Task: estimate the ML-r2SCAN+rVV10 result for C10H14Cl4SnN4 [C2/c].
Answer: hole density-of-states effective mass 8 m_0

Task: estimate the ML-r2SCAN result for Y12Co6Cu [Im-3].
Answer: unscreened Drude ħω_p 1.5 eV

Q: What does ML-r2SCAN+rVV10 give for Ti2GeO2 [Pmn21]?
A: The net magnetization is 0.00 μB per atom.

Q: What does ML-r2SCAN+U and HSE06 give for GaMoO4 [I41md]?
A: The hydrostatic charge coefficient d_h (absolute value) is 1.2 pC/N.

Q: What does ML-r2SCAN give for Y3AgGa3Zn2 [P-62m]?
A: The imaginary relative permittivity (2nk) at 633 nm is 22.

Q: What does ML-r2SCAN shifted to the HSE06 gap give for EuBe3S4 [Aea2]?
A: The estimated energy difference ΔE (absorption onset minus band gap) is 0.10 eV.

Task: estimate the ML-r2SCAN shifted to the HSE06 gap with spin–orbit coupling result for Rb2AgBiCl6 [R3].
Answer: n(E ⊥ c) at 589 nm 2.1

Q: What does ML-r2SCAN give for TaPd3H [I4mm]?
A: The −Re(ε)/Im(ε) at a wavelength of 633 nm is 0.0.

Q: What does ML-r2SCAN shifted to the HSE06 gap give for Lu2Sc6Cr2O15 [P1]?
A: The long-wavelength limit of the optical refractive index n_∞ is 2.0.

Q: What does ML-DD-RSH-CAM give for F on O's site in Sr2ZrO3H2 [P4/nmm] (remark: further charges may be stable)?
A: The (1-/0) acceptor level below the conduction band is 0.3 eV.

Q: What does ML-r2SCAN+U give for Ca4V4O11 [Cc]?
A: The logarithmic volume derivative of the magnetic moment is 0.3.

Task: estimate the ML-r2SCAN+rVV10 shifted to the HSE06 gap result for C14H6BaSrN2O8 [I41/a].
Answer: static electronic birefringence 0.24

Task: estimate the ML-r2SCAN result for ordered Hf0.5Ti0.5TaB2 [Pmm2].
Answer: longitudinal sound velocity 6.8 km s⁻¹

Q: What does ML-r2SCAN+rVV10 give for the MoO3(100)/Sr(111) interface (remark: this method failed a lab check)?
A: The equilibrium wetting angle θ_eq is 0 deg.

Q: What does ML-r2SCAN with HSE06 band edges give for Sn on As's site in VRuAs [F-43m] (in the growth that favours it most) (remark: further charges may be stable)?
A: The E_form at the VBM (q = -1) is 1.6 eV.

Q: What does ML-r2SCAN give for Cs3Nd2Cd3Cu3Si3Se15 [R-3]?
A: The vibrational part of the static dielectric constant is 5.

Q: What does ML-r2SCAN give for K2Sr2(CO3)3 [I213]?
A: The elastic constant C11 is 84 GPa.

Task: estimate the ML-r2SCAN result for Ga12Sb8Te15Se15 [C2/m].
Answer: band gap E_g neglecting spin-orbit coupling (r2SCAN) 1.0 eV

Q: What does ML-r2SCAN+rVV10 give for Ta(110) on top of PtSi(011)?
A: The work function difference (Ta minus PtSi) is -0.1 eV.

Q: What does ML-r2SCAN+rVV10 shifted to the HSE06 gap give for Te2H24Co2N22O8 [C2/c]?
A: The static electronic birefringence is 0.22.

Q: What does ML-r2SCAN give for Cu5Pd3Pt2Au8 [Cmmm]?
A: The K is 175 GPa.

Task: estimate the ML-r2SCAN with spin–orbit coupling result for NdCdVO5 [Pban].
Answer: magnitude of the valence-band spin splitting 0.0 meV

Q: What does ML-r2SCAN+rVV10 give for LaBiSe3 [Cc] (at 300 K)?
A: The ρc_v is 1.4 MJ/(m³ K).

Q: What does ML-r2SCAN+U give for FeCo2CuPO7 [P-1] (at 300 K)?
A: The median heat-carrier MFP is 32 nm.